{"formula": "crystalline TiAlN₂ on top of a-ZrO₂, with 2 interfacial O atoms per nm²", "xc": "ML-r2SCAN", "remark": "a learned potential made the glass", "rigid work of separation [J m-2]": 4.24}
{"formula": "Mg₆ScPdAu₃", "sg": "#99", "xc": "ML-r2SCAN", "predicted electronic band gap [eV]": 0.00}